# Surrogate-model predictions for materials that may not exist (not calculations)

We ran ML-r2SCAN+U on monoclinic NaCeP4O12 (space group C2/c) and found that its shear modulus is 30.9 GPa.

We ran ML-r2SCAN on glassy Ga72Ni15P13 (remark: a learned potential made the glass) and found that its formation energy is -0.04 eV/atom.

When hexagonal Zr6WGa2 (space group P-62m) is calculated with ML-r2SCAN, the plasma frequency is 2.91 eV.

When monoclinic C3H6Cl10O2 (space group Pc) is calculated with ML-r2SCAN+rVV10, the mean electron effective mass is 5.6 electron masses.

When monoclinic Mn3ReIrO8 (space group C2/m) is calculated with ML-r2SCAN+U, the estimated band gap is 0.08 eV.

When tetragonal HfGaAl2 (space group P4/mmm) is calculated with ML-r2SCAN, quasi-harmonic to first order, the mean linear thermal expansion at 300 K by r2SCAN is 13.2 10⁻⁶/K.

We ran ML-r2SCAN on tetragonal HfRuAu2Al2 (space group P4/nmm) and found that its bulk modulus is 163 GPa.

We ran ML-r2SCAN on Al2Hf2NbN5 (space group P3) and found that its shear modulus is 151 GPa.